Neural-network predictions for known or invented materials (not calculations):

ML-r2SCAN+rVV10 with HSE06 band edges run on Sn(100) contact to 1L MoSi2N4 (remark: this method failed a lab check) finished: n-type SBH = 0.44 eV
ML-r2SCAN run on In16Ag10SeO (space group I-4, #82) finished: ΔHf = -0.11 eV per atom
ML-r2SCAN+rVV10 with HSE06 band edges run on Al(111) on CaMoO4(112) finished: n-type SBH = 0.46 eV
ML-r2SCAN+rVV10 with HSE06 band edges run on Sb(01-12) contact to 1L PdSe2 (remark: this method failed a lab check) finished: n-type SBH = 0.74 eV
ML-r2SCAN run on YScSeS (space group R3m) finished: estimated bandgap energy = 0.00 eV
ML-r2SCAN+rVV10 with HSE06 band edges run on Re(0001) on LaInO3(010) (orthorhombic perovskite structure) finished: n-type SBH = 1.55 eV
ML-r2SCAN+U and HSE06 run on Sr7MgW16O48 (space group C2/m, #12) finished: static relative permittivity = 13.3
ML-PBEsol run on CaMnIr4 (space group Fd-3m) finished: bulk modulus B0 = 219 GPa
ML-r2SCAN with HSE06 band edges run on CuWO4 (space group I41/a), interstitial W, in the growth that favours it most (remark: further charges may be stable) finished: formation energy (EF = Eg/2) = 3.10 eV
ML-r2SCAN run on Lu2O3 (space group Ia-3), neutral Lu vacancy, Lu-rich finished: E_f = 14.05 eV
ML-r2SCAN run on Y4MgZn2Ga (space group R-3m), (01-18) surface finished: surface energy σ = 1.14 J/m²
ML-r2SCAN run on a-Al2O3-B2O3-SiO2 (21.4 mol% B2O3 and 21.4 mol% SiO2, balance Al2O3) (remark: a learned potential made the glass) finished: static dielectric constant = 6.64
ML-r2SCAN run on CuCd2GaTe4 (space group I-42m) finished: r2SCAN high-frequency relative permittivity = 9.5
ML-r2SCAN run on amorphous SiO2/HfO2 with an oxide layer of 75% Sc and 25% Sr (remark: a learned potential made the glass; this method failed a lab check; the HfO2 is largely crystalline) finished: ΔVT = -0.453 V
ML-r2SCAN run on TbLa2Co9 (space group R-3m), (02-21) surface finished: surface energy σ = 1.37 J/m²
ML-r2SCAN run on Zr2WCoOs4B2 (space group P4/mmm, #123) finished: bulk modulus B0 = 287 GPa
ML-r2SCAN run on largely disordered AlTa/a-Al2O3 gate stack (remark: a learned potential made the glass; this method failed a lab check) finished: metal gate effective work function = 3.79 eV
ML-r2SCAN run on Hf2SiP3 (space group P-4m2, #115), neutral V_{P} defect, P-rich finished: E_f = 1.52 eV
ML-r2SCAN run on BiTa (01-12) (space group R-3m, #166) finished: work function = 4.19 eV
ML-r2SCAN+rVV10 run on CaO2(001) (I4/mmm) covered by MgB9N(0001) (R-3m) (remark: this method failed a lab check) finished: ideal work of separation (W_sep) = 4.89 J/m²
ML-r2SCAN with HSE06 band edges run on AgAlSeS (space group Cc, #9), In_{Al} defect (remark: further charges may be stable) finished: trap level Et − Ev (0/1−) = 2.72 eV
ML-HSEsol run on Ag3AlP2 (space group Cmce, #64) finished: static relative permittivity = 17.7
ML-HSE06 run on Ba2LaNaF8 (space group I4/mmm, #139) finished: estimated bandgap energy = 8.87 eV
ML-r2SCAN run on AlNbRu2 (space group Fm-3m), (331) surface finished: work function = 4.31 eV